{"formula": "SrCaPd", "sg": "Pnma", "case": "Ca–Sr antisite pair, charge: 0", "xc": "ML-DFT-r2SCAN", "formation energy of a pair of neighbouring anti-site defects [eV]": 0.14}
{"formula": "MnCoIr4Al2", "sg": "P4/mmm", "case": "Ir and Al on each other's sites, charge: 0", "xc": "ML-DFT-r2SCAN", "formation energy of a pair of neighbouring anti-site defects [eV]": 1.96}
{"formula": "Ni3Al", "sg": "Cmcm", "case": "Al–Ni antisite pair, charge: 0", "xc": "ML-DFT-r2SCAN", "formation energy of a pair of neighbouring anti-site defects [eV]": 0.78}
{"formula": "Sc2MgIn9", "sg": "P4/mmm", "case": "In–Mg antisite pair, charge: 0", "xc": "ML-DFT-r2SCAN", "formation energy of a pair of neighbouring anti-site defects [eV]": 0.16}
{"formula": "Dy2HfO5", "sg": "Cmcm", "case": "O–Hf antisite pair, charge: 0", "xc": "ML-DFT-r2SCAN", "formation energy of a pair of neighbouring anti-site defects [eV]": 9.64}
{"formula": "BaAgSn", "sg": "Pnma", "case": "Ag–Sn antisite pair, charge: 0", "xc": "ML-DFT-r2SCAN", "formation energy of a pair of neighbouring anti-site defects [eV]": 0.50}
{"formula": "SiSn2", "sg": "P6222", "case": "Si–Sn antisite pair, charge: 0", "xc": "ML-DFT-r2SCAN", "formation energy of a pair of neighbouring anti-site defects [eV]": 0.23}
{"formula": "Y2ZrC2", "sg": "P-3m1", "case": "Y–Zr antisite pair, charge: 0", "xc": "ML-DFT-r2SCAN", "formation energy of a pair of neighbouring anti-site defects [eV]": 0.69}
{"formula": "Ta7Nb4As3C7", "sg": "R3m", "case": "As and Ta on each other's sites, charge: 0", "xc": "ML-DFT-r2SCAN", "formation energy of a pair of neighbouring anti-site defects [eV]": 5.66}
{"formula": "Ta2BS", "sg": "P63/mmc", "case": "B–S antisite pair, charge: 0", "xc": "ML-DFT-r2SCAN", "formation energy of a pair of neighbouring anti-site defects [eV]": 2.66}
{"formula": "V5B2P2", "sg": "Cmce", "case": "P–V antisite pair, charge: 0", "xc": "ML-r²SCAN+rVV10", "formation energy of a pair of neighbouring anti-site defects [eV]": 4.92}
{"formula": "ordered Mg0.75Cd0.25Te", "sg": "P-43m", "case": "Cd–Mg antisite pair, charge: 0", "xc": "ML-r²SCAN+rVV10", "formation energy of a pair of neighbouring anti-site defects [eV]": -0.01}
{"formula": "BaRh3B2", "sg": "P6/mmm", "case": "Ba–Rh antisite pair, charge: 0", "xc": "ML-DFT-r2SCAN", "formation energy of a pair of neighbouring anti-site defects [eV]": 6.98}
{"formula": "SrSn2S3", "sg": "Pcca", "case": "Sn and Sr on each other's sites, charge: 0", "xc": "ML-r²SCAN+rVV10", "formation energy of a pair of neighbouring anti-site defects [eV]": 0.95}
{"formula": "Ni2IrInB", "sg": "P4/mmm", "case": "Ni–Ir antisite pair, charge: 0", "xc": "ML-DFT-r2SCAN", "formation energy of a pair of neighbouring anti-site defects [eV]": 0.16}
{"formula": "Ta3NiSe2S4", "sg": "Cmme", "case": "Ta and Ni on each other's sites, charge: 0", "xc": "ML-DFT-r2SCAN", "formation energy of a pair of neighbouring anti-site defects [eV]": 3.13}
{"formula": "Y2Rh4GaSi3", "sg": "P-4m2", "case": "Ga–Si antisite pair, charge: 0", "xc": "ML-DFT-r2SCAN", "formation energy of a pair of neighbouring anti-site defects [eV]": -0.10}
{"formula": "NiSb3S6", "sg": "P-31c", "case": "Ni–Sb antisite pair, charge: 0", "xc": "ML-DFT-r2SCAN", "formation energy of a pair of neighbouring anti-site defects [eV]": 1.08}
{"formula": "CaCrRuP2", "sg": "I-4m2", "case": "Cr–Ru antisite pair, charge: 0", "xc": "ML-DFT-r2SCAN", "formation energy of a pair of neighbouring anti-site defects [eV]": 0.29}
{"formula": "MnNb3Se6", "sg": "P6322", "case": "Mn–Nb antisite pair, charge: 0", "xc": "ML-DFT-r2SCAN", "formation energy of a pair of neighbouring anti-site defects [eV]": 1.80}
{"formula": "Zr2RuIrB4", "sg": "Pmn21", "case": "Ir–Ru antisite pair, charge: 0", "xc": "ML-DFT-r2SCAN", "formation energy of a pair of neighbouring anti-site defects [eV]": -0.13}
{"formula": "NaPr(SeO4)2", "sg": "P-3", "case": "Pr–Se antisite pair, charge: 0", "xc": "ML-DFT-r2SCAN", "formation energy of a pair of neighbouring anti-site defects [eV]": 4.84}
{"formula": "Sr2Ag3Zn4Sn", "sg": "P-4m2", "case": "Zn and Sn on each other's sites, charge: 0", "xc": "ML-DFT-r2SCAN", "formation energy of a pair of neighbouring anti-site defects [eV]": -0.07}
{"formula": "CaIrO3", "sg": "Cmcm", "case": "Ca–Ir antisite pair, charge: 0", "xc": "ML-DFT-r2SCAN", "formation energy of a pair of neighbouring anti-site defects [eV]": 4.22}
{"formula": "NiCo2Se4", "sg": "Fd-3m", "case": "Co and Ni on each other's sites, charge: 0", "xc": "ML-DFT-r2SCAN", "formation energy of a pair of neighbouring anti-site defects [eV]": 0.23}
{"formula": "Ba3Cu2O5", "sg": "Pmmn", "case": "Ba–Cu antisite pair, charge: 0", "xc": "ML-DFT-r2SCAN", "formation energy of a pair of neighbouring anti-site defects [eV]": 3.34}
{"formula": "Sr4MnZrO8", "sg": "Cmmm", "case": "Mn–Zr antisite pair, charge: 0", "xc": "ML-r²SCAN+U", "formation energy of a pair of neighbouring anti-site defects [eV]": 0.57}
{"formula": "Ta5Si3F", "sg": "P63/mcm", "case": "Ta and Si on each other's sites, charge: 0", "xc": "ML-DFT-r2SCAN", "formation energy of a pair of neighbouring anti-site defects [eV]": 3.33}
{"formula": "Y3In5", "sg": "Cmcm", "case": "In–Y antisite pair, charge: 0", "xc": "ML-DFT-r2SCAN", "formation energy of a pair of neighbouring anti-site defects [eV]": 1.85}
{"formula": "SnPtO4", "sg": "I41md", "case": "Pt–Sn antisite pair, charge: 0", "xc": "ML-DFT-r2SCAN", "formation energy of a pair of neighbouring anti-site defects [eV]": 0.03}
{"formula": "InGaP2", "sg": "I-42d", "case": "P and Ga on each other's sites, charge: 0", "xc": "ML-r²SCAN+rVV10", "formation energy of a pair of neighbouring anti-site defects [eV]": 2.73}
{"formula": "PtAl7", "sg": "Fm-3m", "case": "Al–Pt antisite pair, charge: 0", "xc": "ML-DFT-r2SCAN", "formation energy of a pair of neighbouring anti-site defects [eV]": 1.18}